Estimated by a model fitted to DFT

Formula; Symmetry; Case; Method; Result
hexagonal La2O3; P-3m1; O vacancy immediately neighbouring the B_La substitutional defect; surrogate HSE06; binding energy for all-neutral constituents 0.38 eV
monoclinic HfO2; P21/c; interstitial Cr next to an interstitial F atom; estimated HSE06; binding energy (positive if they attract) (Fermi level at the conduction band's bottom) -0.01 eV
wurtzite AlN; -; one Y atom in place of a host Al atom next to Zn substituting for Al; estimated HSE06; complex binding energy, Y_Al(0) + Zn_Al(-1) → Y_Al–Zn_Al(-1) 0.05 eV
monoclinic Ga2O3; -; nearest-neighbour pair of In substituting for Ga and the Zn_Ga substitutional defect; estimated HSE06; binding energy (positive if they attract) (In_Ga(0) + Zn_Ga(-1) → In_Ga–Zn_Ga(-1)) 0.02 eV
Si2N2O; Cmc21; C on Si's site next to interstitial vanadium (V, which isn't a vacancy); ML-predicted hybrid DFT (HSE06); binding energy (positive if they attract) (C_Si(0) + vanadium_i(-1) → C_Si–vanadium_i(-1)) 3.18 eV
low quartz (SiO2); -; C interstitial with Y substituting for Si as its nearest neighbour; ML-estimated HSE06; association energy for Y_Si(-1) + C_i(-2) → Y_Si–C_i(-3) -0.53 eV
h-BN; P63/mmc; N on B's site next to a vacancy of N; ML-HSE06; charge-conserving binding energy for N_B(0) + v_N(-1) → N_B–v_N(-1) 3.28 eV
zinc-blende GaAs; -; one F atom in an interstitial position in the first coordination shell of the O_As substitutional defect; estimated HSE06; binding energy evaluated at mid-gap 1.33 eV
Hf0.5Zr0.5O2 in hafnia's polar orthorhombic form, with Hf and Zr in alternate (001) planes; -; Be_Zr substitutional defect adjacent to the Ti_Zr substitutional defect; ML-estimated HSE06; complex binding energy for total charge +3 0.31 eV
monoclinic ZrO2; -; nearest-neighbor pair of interstitial fluorine and barium on the zirconium site; surrogate HSE06; energy released by the reaction Ba_Zr(-2) + F_i(-1) → Ba_Zr–F_i(-3) 0.47 eV
Ge-I; -; complex of a C_i interstitial and interstitial H; ML-predicted HSE06; binding energy (positive if they attract) (C_i(-1) + H_i(+1) → C_i–H_i(0)) 2.3 eV
alpha-GaN; -; Cu_Ga substitutional defect and an empty Ga lattice site on neighbouring sites; ML-HSE06; binding energy, neutral complex from neutral partners 1.42 eV